Approximate values from a learned model:

When the Cu2CaSi2 (1 1 0) surface (I4/mmm) is calculated with ML-r²SCAN, the electron work function is 3.90 eV. When Sn (100) [I41/amd] grown on PbSb2O6 (11-20) [P-31m] is calculated with ML-r²SCAN+rVV10 (remark: this method failed a lab check), the separation work is 1.13 J m⁻². When FeZn4Y2NO7 (Cmc21) is calculated with ML-r²SCAN (remark: without LO-TO splitting), the highest-frequency Γ mode without LO–TO splitting is 681 cm-1. When Co migration by the interstitial mechanism in Zr4Al9Co6Ir3 (P6/mmm) (path: the easiest) is calculated with ML-r²SCAN on a learned potential's paths, the migration energy barrier is 1.39 eV. When the W3Ta5 (1 0 4) surface (P4/mmm) is calculated with ML-r²SCAN+rVV10, the electron work function is 4.93 eV. We ran ML-r²SCAN+rVV10 on the arsenic–selenium anti-site defect pair in LaAsSe (Pnma) (charge: 0) and found that its total energy change on exchanging the positions of two nearby atoms is 1.70 eV. When Mg2K3FrSe6O24 (Pm) is calculated with ML-r²SCAN, the electron band mass is 1.39 m₀. We ran ML-r²SCAN on the (3 1 0) facet of actinium(III) oxide (Ac2O3) (Im-3m) and found that its surface energy per unit area is 0.76 J m⁻². When Au16Ag21Cu3Se32 (I4/mmm) is calculated with ML-r²SCAN, the estimated VBM–CBM gap is 0.00 eV. When the crystalline NbTiN2/a-Al2O3 interface, with 7 interfacial O atoms per nm² is calculated with ML-r²SCAN (remark: a learned potential made the glass; this method failed a lab check), the WF_eff is 5.89 eV. When a-SiO2/(Dy,Ti)O_x/a-HfO2 (Dy:Ti = 50:50 in the interlayer) is calculated with ML-r²SCAN (remark: a learned potential made the glass; this method failed a lab check; the HfO2 is largely crystalline), the V_th shift is -0.193 V. When a-In0.07Si0.35Te0.58 is calculated with ML-r²SCAN+rVV10 (remark: a learned potential made the glass), the Young's modulus of elasticity is 21.5 GPa. We ran ML-r²SCAN+rVV10 on NaLi2Sc3S6 (C2/m) and found that its isotope-pure κ_ph at room temperature, averaged over directions (BTE, r2SCAN) is 3.6 W m⁻¹ K⁻¹. We ran ML-r²SCAN+rVV10 on the SnMgCaO4 (1 1 0) surface (P4122) and found that its E_vac − E_VBM is 5.53 eV. We ran an ML model of a dielectric-dependent hybrid with spin–orbit coupling on the β-Al0.25In0.5Ga1.25O3/β-(AlxGa1−x)2O3 (x = 0.75) interface grown on β-Al0.75In0.25GaO3(001) (remark: this method failed a lab check) and found that its conduction band offset E_c(β-Al1.5Ga0.5O3) − E_c(β-Al0.25In0.5Ga1.25O3) is 1.44 eV. We ran ML-r²SCAN on Ga2Pd3Mg (Pmc21) and found that its estimated VBM–CBM gap is 0.00 eV.